These calculated values have been blurred a little, so none is exact

* monoclinic HfO2 (P21/c), complex of substitutional Al on the Hf sublattice and Sn on the Hf site: approximate HSE06 energy of the -1/-3 transition below the conduction band bottom 1.49 eV
* C (Fd-3m), H_i defect paired with one As atom in place of a host C atom at nearest-neighbour distance: approximate HSE06 (remark: As_C–H_i(+2) is lower with its parts further apart) ε(+2/+1) measured down from the conduction band edge 4.69 eV
* monoclinic ZrO2, one C atom in place of a host O atom and one Ga atom in place of a host Zr atom on neighbouring sites: approximate HSE06 +2/+1 transition level relative to the CBM (downward) 2.24 eV
* HfZrO4 (Pc), W_Hf substitutional defect paired with the Hf vacancy at nearest-neighbour distance, an ordered alloy: approximate HSE06 (remark: the host may rearrange around W_Hf–v_Hf(+1); W_Hf–v_Hf can rearrange into a lower defect; a level of W_Hf–v_Hf may be missing) E_C − ε(+1/-2) 3.86 eV